## HfO2-WO3-Sc2O3 glass (molar ratio 64.9:27:8.1)
ML-r2SCAN+rVV10 results
remark: a learned potential made the glass
dens.: 7.6 g/cm3

## magnesium aluminum oxide (MgAl10O16) (space group R3m)
ML-r2SCAN+rVV10 results
effective hole mass: 5 m_e

## MgIrSn3 (space group C2/m)
ML-r2SCAN results
bulk modulus: 76 GPa

## VB (space group Cmcm)
ML-r2SCAN results
intrinsic resistivity at 300 K: 10 micro-ohm cm